Task: estimate the ML-r2SCAN with HSE06 band edges result for As on the S site in BeS (F-43m) (remark: further charges may be stable).
Answer: transition level above valence band (0/-1) 1.80 eV

Q: What does ML-r2SCAN+rVV10 with HSE06 band edges give for C on the Te site in MgTe2 (Pa-3) (remark: further charges may be stable)?
A: The transition level above valence band (0/-1) is 0.54 eV.

Task: estimate the ML-r2SCAN+rVV10 with HSE06 band edges result for a missing Np atom in Np2H2TeS (P-3m1) (remark: further charges may be stable).
Answer: transition level above valence band (0/-1) 0.46 eV

Task: estimate the ML-r2SCAN with HSE06 band edges result for N on the O site in Li2O (Pnma) (remark: further charges may be stable).
Answer: transition level above valence band (0/-1) 2.60 eV

Q: What does ML-r2SCAN with HSE06 band edges give for Fe on the Ta site in LaTa3O9 (Pnma) (remark: further charges may be stable)?
A: The transition level above valence band (0/-1) is 1.09 eV.

Task: estimate the ML-HSE06 result for N on the O site in LaPdSbO6 (P-31c) (remark: further charges may be stable).
Answer: transition level above valence band (0/-1) 2.40 eV

Q: What does ML-r2SCAN with HSE06 band edges give for Sb on Ge's site in CuAlGeS4 (I-4) (remark: further charges may be stable)?
A: The transition level above valence band (0/-1) is 1.67 eV.

Task: estimate the ML-DD-RSH-CAM result for Li on the Ca site in Ca2P2O7 (C2/m) (remark: further charges may be stable).
Answer: transition level above valence band (0/-1) 2.74 eV

Task: estimate the ML-r2SCAN with HSE06 band edges result for a missing Ga atom in HgGa4As4Se (R3m) (remark: further charges may be stable).
Answer: transition level above valence band (0/-1) 0.22 eV

Q: What does ML-r2SCAN with HSE06 band edges give for Sc vacancy in YAg3Sc2Te6 (C2/m) (remark: further charges may be stable)?
A: The transition level above valence band (0/-1) is 0.01 eV.

Q: What does ML-r2SCAN+rVV10 with HSE06 band edges give for a Hg antisite on the Al site in HgAl4P4S (P42212) (remark: further charges may be stable)?
A: The transition level above valence band (0/-1) is 0.46 eV.

Task: estimate the ML-r2SCAN with HSE06 band edges result for H in an interstitial position in Y2Mo3O12 (Pba2) (remark: further charges may be stable).
Answer: transition level above valence band (0/-1) 4.74 eV

Q: What does ML-r2SCAN with HSE06 band edges give for Sr on the Li site in Li6NBr3 (Ibca) (remark: further charges may be stable)?
A: The transition level above valence band (0/-1) is 3.49 eV.

Q: What does ML-r2SCAN with HSE06 band edges give for a S antisite on the Ga site in Ga5Sb3S3 (Pmm2) (remark: further charges may be stable)?
A: The transition level above valence band (0/-1) is 0.29 eV.

Q: What does ML-DD-RSH-CAM give for a missing O atom in AgGeSbO5 (C2/c) (remark: further charges may be stable)?
A: The transition level above valence band (0/-1) is 3.01 eV.

Task: estimate the ML-HSE06 result for C on O's site in Li4WO5 (I4/m) (remark: further charges may be stable).
Answer: transition level above valence band (0/-1) 2.90 eV

Q: What does ML-r²SCAN give for F on C's site in SiC (P63mc) (remark: further charges may be stable)?
A: The transition level above valence band (0/-1) is 2.81 eV.

Task: estimate the ML-r2SCAN with HSE06 band edges result for Li on Mg's site in BaMg(CO3)2 (R-3c) (remark: further charges may be stable).
Answer: transition level above valence band (0/-1) 1.47 eV

Q: What does ML-r2SCAN with HSE06 band edges give for Ni on the W site in Zn2WO4 (C2/c) (remark: further charges may be stable)?
A: The transition level above valence band (0/-1) is 0.24 eV.

Q: What does ML-r2SCAN+rVV10 with HSE06 band edges give for P on Se's site in RbRhSeS (R3m) (remark: further charges may be stable)?
A: The transition level above valence band (0/-1) is 0.85 eV.

Task: estimate the ML-r2SCAN with HSE06 band edges result for C on the O site in Cu2WO4 (R-3) (remark: further charges may be stable).
Answer: transition level above valence band (0/-1) 1.00 eV

Q: What does ML-DD-RSH-CAM give for a Sm antisite on the Rb site in RbSmSiS4 (P212121) (remark: further charges may be stable; 4f levels left out)?
A: The transition level above valence band (0/-1) is 4.23 eV.

Q: What does ML-r2SCAN with HSE06 band edges give for Al on the Zr site in CaZrGeO5 (P-1) (remark: further charges may be stable)?
A: The transition level above valence band (0/-1) is 1.63 eV.